## amorphous 36.9B2O3–31.2PbO–27TiO2–5Li2O (mol%)
ML-r²SCAN with HSE06's shift results
remark: a learned potential made the glass; this method failed a lab check
estimated E_Tauc: 3.99 eV

## TcBr3F (space group Cc, monoclinic)
ML-r²SCAN+rVV10 results
m_e*: 10.3 m₀

## SrCeGa3 (space group Cmcm), (011) surface
ML-PBEsol results
E_vac − E_F: 3.42 eV

## Al0.75In0.25N/Mg0.125Cd0.125Zn0.75O heterojunction on GaN(0001)
ML-HSE06 + spin-orbit coupling results
remark: this method failed a lab check
ΔE_v (In0.25Al0.75N relative to Mg0.125Cd0.125Zn0.75O): -0.23 eV

## ZrCaSi2O7 (space group C2, monoclinic), Zr_Si
ML-r²SCAN with HSE06 band edges results
remark: further charges may be stable
ε(0/+) − E_v: 0.95 eV

## InAlAs2 (001) with a V3Sn overlayer
ML-r²SCAN with HSE06 band edges results
remark: this method failed a lab check
electron injection barrier: 0.58 eV

## Ag2ZnNbSc2Hf4Y2 (space group P1, triclinic)
ML-r²SCAN results
modulus of elasticity in shear: 38.1 GPa

## cubic BaO (100)/cubic HfPdSn (110) interface
ML-r²SCAN+rVV10 with HSE06 band edges results
ΔE_v (BaO relative to HfPdSn): -2.73 eV

## KNaAg2Te2 (space group C2/m), K vacancy
ML-HSE06 results
remark: further charges may be stable
ε(−/0) − E_v: 0.02 eV

## Ca3O3H2I2(001) (space group C2/m, monoclinic), from the bulk band edges
ML-HSE06 results
E_vac − E_VBM: 7.01 eV

## interface between Au (111) and Y2Si2O7 (111)
ML-r²SCAN+rVV10 results
remark: this method failed a lab check
work of separation: 0.64 J/m2

## Mo3Hf2S6(10-11) (space group P63/mcm, hexagonal)
ML-r²SCAN results
E_vac − E_F: 4.21 eV

## BeGeTe3WO12 (space group P312, trigonal)
ML-r²SCAN results
bulk modulus B_0: 53 GPa

## GaBa8PI6(10-2) (space group P-1, triclinic)
ML-RPBE results
E_vac − E_F: 1.99 eV

## InP/amorphous Nb0.9Sm0.1O2.4 interface
ML-r²SCAN with hybrid band edges results
remark: a learned potential made the glass; this method failed a lab check; 4f levels left out
ΔE_c (Nb0.9Sm0.1O2.4 relative to InP): 1.36 eV

## CaZn2S3 (space group Cc)
ML-HSE06 results
ε_inf: 4.57

## CaZn2O4 (space group P2/m), (001) surface
ML-r²SCAN+U results
γ_surf: 0.58 J/m2

## PtPd3Si2 (space group Pmc21, orthorhombic)
ML-r²SCAN results
bulk modulus B_0: 192 GPa

## ordered Zn0.5Mg0.5O (space group R-3m, rhombohedral)
ML-r²SCAN+U and HSE06 results
ε_inf: 3.57

## ZrInCuSeS2 (space group Pmn21, orthorhombic)
ML-r²SCAN+rVV10 results
remark: without LO-TO splitting
highest Γ-point phonon frequency: 325 cm⁻¹

## interface between Mo (110) and LiYF4 (112)
ML-r²SCAN+rVV10 with HSE06 band edges results
electron injection barrier: 3.74 eV

## 1L ZrSe2 supported on TiS2
ML-r²SCAN+rVV10 with HSE06 band edges results
remark: this method failed a lab check
electron injection barrier: 0.88 eV

## In2Te5 (space group Cc, monoclinic), H_i
an ML model of the study of a defect (r²SCAN+rVV10, against HSE06's band edges) results
remark: further charges may be stable
defect formation energy E_f (E_F at midgap, most favorable chemical potentials): 1.36 eV

## β-Ga1.25Al0.75O3/β-AlGaO3 heterojunction on β-Al0.75In0.5Ga0.75O3(−201)
an ML model of a dielectric-dependent hybrid + spin-orbit coupling results
remark: this method failed a lab check
ΔE_v (β-Al0.75Ga1.25O3 relative to β-AlGaO3): 0.08 eV

## In(101) on YOF(0001) (rhombohedral oxyfluoride structure)
ML-r²SCAN+rVV10 results
remark: this method failed a lab check
work of separation: 0.32 J/m2

## CaBa7O8 (space group P3m1), neutral O vacancy, O-rich
ML-r²SCAN results
formation energy E_f: 5.84 eV

## Mg4NiO5 (space group C2/c)
ML-r²SCAN results
average lattice thermal conductivity κ_L at 300 K without isotope scattering (Boltzmann transport equation, r2SCAN): 26.6 W/(m K)

## amorphous 63Ta2O5–37Bi2O3 (mol%)
ML-r²SCAN with HSE06's shift results
remark: a learned potential made the glass; this method failed a lab check
estimated E_Tauc: 4.16 eV

## amorphous 55.4SiO2–35.9MgO–8.7Y2O3 (mol%)
an ML model of a learned potential results
density ρ: 3.05 g/cm^3

## ordered Ti3Pb2W1.5Mo0.5O16 (space group P1, triclinic)
ML-r²SCAN results
estimated VBM–CBM gap: 1.60 eV

## Pd3Fe2Ga3Al7Sr (space group P4/mmm, tetragonal)
ML-r²SCAN results
electron-phonon resistivity at 300 K: 23.4 micro-ohm cm

## amorphous W50Si38Hf12 oxide
ML-r²SCAN results
remark: a learned potential made the glass
static dielectric constant ε_0: 7.32